Machine-learning estimates, not calculations

formula  method  remark  work of separation [J/m²]
Fm-3m PtIn2(110) on P42/mnm MnF2(110)  ML-predicted r2SCAN+rVV10  this method failed a lab check: work of separation  0.63
NbN(10-10) [P-6m2] grown on FeSi(100) [P2₁3]  ML-predicted r2SCAN+rVV10  this method failed a lab check: work of separation  2.55
Ar(111) [Fm-3m] grown on CaGe₂O₅(100) [P-1]  ML-predicted r2SCAN+rVV10  -  0.16
Rh(001) coating on O-terminated delafossite-structured PtCoO₂(0001)  ML-predicted r2SCAN+rVV10  this method has passed no lab check, and failed one on pairs that react  3.2
Ru₂B₃(10-12) [P6₃/mmc] grown on NbSe₂(0001) [P6₃/mmc]  ML-predicted r2SCAN+rVV10  -  1.52
LaZn₅(0001) [P6/mmm] grown on Rh(110) [Fm-3m]  ML-predicted r2SCAN+rVV10  -  4.15
Cr₃C₂(100) [Pnma] grown on MnPt(110) [P4/mmm]  ML-predicted r2SCAN+rVV10  -  4.17
Fm-3m Fe3Si(100) on Fm-3m Co2MnSi(111)  ML-predicted r2SCAN+rVV10  -  4.85
PbO(100) [Pbcm] grown on SnNb₂O₆(100) [C2/c]  ML-predicted r2SCAN+rVV10  -  0.3
CuAu(110) [P4/mmm] grown on LaSb(100) [Fm-3m]  ML-predicted r2SCAN+rVV10  -  1.66
Cmcm YSi(111) on Fm-3m Th(111)  ML-predicted r2SCAN+rVV10  -  2.04
R-3m TlErS2(0001) on P-3m1 CaMg2As2(10-11)  ML-predicted r2SCAN+rVV10  -  0.27